# ML estimates for real and hypothetical materials (not simulated directly)

At the ML-r²SCAN shifted to the HSE06 gap level, K$_{2}$H$_{2}$Te in C2/c, no. 15 shows a direct absorption onset at α = 1 μm⁻¹ of 4.2 eV.
According to ML-r²SCAN shifted to the HSE06 gap, Mg$_{2}$(BO$_{3}$)Cl in R$\bar{3}$c, no. 167 has a direct absorption onset at α = 1 μm⁻¹ of 6.9 eV.
According to ML-r²SCAN+rVV10 shifted to the HSE06 gap, RbGdGeCl$_{6}$ in P312, no. 149 has a direct absorption onset at α = 1 μm⁻¹ of 5.1 eV.
At the ML-r²SCAN shifted to the HSE06 gap level, BaGa$_{2}$Ge$_{2}$O$_{8}$ in P2$_{1}$/c, no. 14 shows a direct absorption onset at α = 1 μm⁻¹ of 5.7 eV.
According to ML-r²SCAN shifted to the HSE06 gap, Cs$_{2}$KIrF$_{6}$ in Fm$\bar{3}$m, no. 225 has a direct absorption onset at α = 1 μm⁻¹ of 6.9 eV.
According to ML-r²SCAN+rVV10 shifted to the HSE06 gap, TeC$_{4}$N$_{10}$H$_{10}$Cl$_{2}$ in P$\bar{1}$, no. 2 has a direct absorption onset at α = 1 μm⁻¹ of 4.1 eV.
At the ML-r²SCAN+U+rVV10 shifted to the HSE06 gap level, Na$_{3}$Mo$_{2}$Cl$_{9}$ in P6$_{3}$/mmc, no. 194 shows a direct absorption onset at α = 1 μm⁻¹ of 4.1 eV.
According to ML-r²SCAN shifted to the HSE06 gap + spin-orbit coupling, Sr$_{5}$CaO$_{6}$ in C2/m, no. 12 has a direct absorption onset at α = 1 μm⁻¹ of 4.9 eV.